Neural-network predictions (not calculations)

At the ML-r²SCAN level, Cr2MnSiC (Cmcm) shows a real part of the dielectric constant at a wavelength of 633 nm of 3.6.
According to ML-r²SCAN, monoclinic Ba3Al2In2Ag4 (Cm) has a minimum Drude plasma frequency over polarization directions of 2.31 eV.
At the ML-r2SCAN + SOC level, La3Sc2Bi3S12 (P21) shows a r2SCAN+SOC band gap of 1.27 eV.
At the ML-r²SCAN level, monoclinic Sr6Sb2RuO12 (C2/m) shows an average phonon wavenumber of 291 cm⁻¹.
At the ML-r2SCAN+rVV10 level, rhombohedral Ba8Sr3Ag (R-3m) shows an absorptive part of the interband relative permittivity at 1 eV of 24.9.
According to ML-r2SCAN with HSE06's shift, glassy Ta0.46Zr0.31Hf0.23O2.23 (remark: a learned potential made the glass; this method failed a lab check) has a real part of the refractive index at 633 nm of 2.135.
According to ML-r²SCAN, orthorhombic La7ZnFe14Cu8 (Fmmm) has a visible light transmittance of a 10 nm film of 24.2 %.
At the ML-r²SCAN level, tetragonal KCe5Te8 (I-4) shows an energy separation to the next conduction band of the same spin of 0.01 eV.
According to ML-r²SCAN, triclinic MgTiPt2 (P1) has a DOS at the Fermi level (SOC included) of 0.411 per eV per atom.
According to ML-r2SCAN+rVV10, monoclinic H2SeBr6 (C2/c) has a crystallographic density D_x of 3.75 g/cm3.
According to ML-r²SCAN, trigonal CaTi(AsO4)2 (P-3) has a m_h* (ab plane) of 3.8 m_0.
At the ML-r²SCAN level, orthorhombic Ba3Mg2Pd12Pt2Au6 (Cmcm) shows an absorptive part of the interband relative permittivity at 5 eV of 4.87.